Estimates, from a fitted model

For each compound: ML-estimated a-axis length [ångströms]; ML-estimated θ_D [K]
BaCu1.4In0.6P2 (I4/mmm): 4.138 303
In1.96Ni3.1Se0.98O0.2S0.72 (R-3m, No. 166): 5.565 253
K3ScGe2O7 (P63/mmc): 6.183 428
MnCuSe2 (P-42c): 5.154 198
LaMn4Zn3O12 (Im-3, No. 204): 7.95 555
ZrFe4Sb12 (Im-3, No. 204): 8.84 310
TcMo (Pm-3m, No. 221): 2.931 387
AgFe2Co3 (F-43m, No. 216): 4.169 350
PtCuGaP (P4/nmm): 4.378 252
Ir0.28Na0.72 (Fm-3m, No. 225): 7.02 191
SrAl9Ni2 (P6/mmm, No. 191): 8.22 439
Sr2FeAlPO3 (P4/nmm, No. 129): 3.871 423
Gd0.06Y0.94PtMg (P-62m, No. 189): 7.69 218
Sc1.09Ir2In0.91 (Fm-3m, No. 225): 6.61 312
ErCdNi4 (F-43m, No. 216): 6.94 320
Na2CaAl3As3 (P63/mmc, No. 194): 4.214 291